To the reader: each result here is what a machine-learned model estimates the named functional would give, not a calculation or measurement. Some random noise has been added.

Result for Nb-terminated NbB$_{2}$(0001) coated with Cu(111), with 0.15 ML of B at the boundary (remark: not checked against measurements), ML-predicted r²SCAN level, work of adhesion (energy per area to part the interface into relaxed surfaces, leaving the impurity where the energy is lower): 4.0 J m-2.
For reference, the ML-predicted HSE attachment energy (one extra neutral interstitial joining a neutral cluster, positive if bound) for interstitial Cu added to the vacancy-centred CV cluster in germanium is about 3.9 eV.
Note that the ML-predicted HSE binding energy (positive if they attract) (between neutral defects) for Fe on Cd's site next to Ta on Cd's site in zinc-blende CdTe (F-43m) is about 0.8 eV.
We consider the Ag(001)/Ta-terminated Ta$_{2}$B(001) stack with Cr at 1 monolayer coverage between the layers (remark: not checked against measurements), for which the ML-predicted r²SCAN separation energy per unit area (after relaxation, impurity kept on the side that minimizes the energy) is 2.76 J m-2.
Method: ML-predicted HSE; property: binding energy for neutral defects (energy cost of separating the pair); structure: the (Zn_Si–Sn_Ge) defect complex in zinc-blende SiGe (F-43m, no. 216, atomically ordered alloy); value: about 0.2 eV.
We consider a nearest-neighbor Be_Si–Bi_O pair in alpha-quartz silica, for which the ML-predicted HSE binding energy (neutral defects, energy released on pairing) is 5.6 eV.
Result for Ti-site Sn paired with Ti-site Pt in anatase (TiO2), ML-predicted HSE level, binding energy E_b for neutral pair from neutral constituents (positive = bound): about 0.4 eV.
The ML-predicted r²SCAN result for the work of separation after relaxation of Sr(001) on TiC(001) with N at an areal density of 10.7 nm^-2 trapped beneath the film (remark: not checked against measurements) is 1.4 J m-2.
With the ML-predicted HSE functional, the interstitial detachment energy (cost of moving the added interstitial far from the cluster, all species neutral) for a single C interstitial held at the InV complex in silicon-I works out to 5.21 eV.
